# Estimates from a network trained on simulations (not first-principles results)

ML-HSE06 + spin-orbit coupling predicts that Hg0.125Cd0.3125Mg0.5625S0.75Te0.25/AlSb0.5As0.5 on a (001) GaSb substrate (remark: this method failed a lab check) has a CBM of AlAs0.5Sb0.5 relative to Hg0.125Cd0.3125Mg0.5625S0.75Te0.25 of 0.55 eV.
ML-HSE06 + spin-orbit coupling predicts that In0.5Al0.4375Ga0.0625As0.875Sb0.125/AlSb0.625As0.375 on a (001) In0.6875Al0.3125As substrate (remark: this method failed a lab check) has a CBM of AlAs0.375Sb0.625 relative to In0.5Al0.4375Ga0.0625As0.875Sb0.125 of 0.58 eV.
ML-HSE06 + spin-orbit coupling predicts that GaAs/In0.6875Ga0.3125As0.6875P0.3125 on a (001) GaSb substrate (remark: this method failed a lab check) has a CBM of In0.6875Ga0.3125As0.6875P0.3125 relative to GaAs of -0.02 eV.
ML-HSE06 + spin-orbit coupling gives In0.5Al0.0625Ga0.4375As/In0.25Ga0.75As0.3125Sb0.6875 on a (001) InP substrate (remark: this method failed a lab check) a CBM of In0.25Ga0.75As0.3125Sb0.6875 relative to In0.5Al0.0625Ga0.4375As of 0.40 eV.
ML-HSE06 + spin-orbit coupling gives MgS0.1875Se0.8125/GaAs0.1875Sb0.8125 on InP(001) (remark: this method failed a lab check) a CBM of GaAs0.1875Sb0.8125 relative to MgS0.1875Se0.8125 of -0.28 eV.
ML-HSE06 + spin-orbit coupling predicts that ZnTe/Zn0.3125Mg0.6875Se0.3125Te0.6875 on InP(001) (remark: this method failed a lab check) has a CBM of Zn0.3125Mg0.6875Se0.3125Te0.6875 relative to ZnTe of -0.28 eV.
ML-HSE06 + spin-orbit coupling gives Ge/Ge0.28125Si0.71875 on a (001) Si0.0625Ge0.9375 substrate (remark: this method failed a lab check) a CBM of Si0.71875Ge0.28125 relative to Ge of -0.54 eV.
ML-HSE06 + spin-orbit coupling gives AlSb0.1875As0.8125/In0.9375Ga0.0625As0.8125P0.1875 on a (001) InP substrate (remark: this method failed a lab check) a CBM of In0.9375Ga0.0625As0.8125P0.1875 relative to AlAs0.8125Sb0.1875 of -0.76 eV.
ML-HSE06 + spin-orbit coupling predicts that AlAs0.8125Sb0.1875/In0.3125Ga0.6875As on GaP0.875Sb0.125(110) (remark: this method failed a lab check) has a CBM of In0.3125Ga0.6875As relative to AlAs0.8125Sb0.1875 of 0.13 eV.
ML-HSE06 + spin-orbit coupling gives AlP/Ga0.9375Al0.0625P on a (001) GaP substrate (remark: this method failed a lab check) a CBM of Al0.0625Ga0.9375P relative to AlP of 0.58 eV.
ML-HSE06 + spin-orbit coupling gives GaP0.5As0.5/ZnSe0.4375S0.5625 on a (001) GaP substrate (remark: this method failed a lab check) a CBM of ZnS0.5625Se0.4375 relative to GaAs0.5P0.5 of -0.09 eV.
ML-HSE06 + spin-orbit coupling gives InSb0.0625As0.9375/In0.5Ga0.5P0.625Sb0.375 on a (001) GaSb substrate (remark: this method failed a lab check) a CBM of In0.5Ga0.5P0.625Sb0.375 relative to InAs0.9375Sb0.0625 of 0.55 eV.
ML-HSE06 + spin-orbit coupling predicts that GaSb0.125As0.875/In0.3125Al0.1875Ga0.5P on a (110) Ge substrate (remark: this method failed a lab check) has a CBM of In0.3125Al0.1875Ga0.5P relative to GaAs0.875Sb0.125 of 0.31 eV.
ML-HSE06 + spin-orbit coupling gives GaSb0.625As0.375/Al0.375Ga0.625As0.6875Sb0.3125 on a (001) GaAs substrate (remark: this method failed a lab check) a CBM of Al0.375Ga0.625As0.6875Sb0.3125 relative to GaAs0.375Sb0.625 of 0.14 eV.
ML-HSE06 + spin-orbit coupling gives GaP0.9375As0.0625/In0.5Al0.5As0.75Sb0.25 on a (001) In0.25Ga0.75As substrate (remark: this method failed a lab check) a CBM of In0.5Al0.5As0.75Sb0.25 relative to GaAs0.0625P0.9375 of 0.19 eV.
ML-HSE06 + spin-orbit coupling predicts that Ga0.25In0.75As/AlSb0.5As0.5 on a (110) InP substrate (remark: this method failed a lab check) has a CBM of AlAs0.5Sb0.5 relative to In0.75Ga0.25As of 0.91 eV.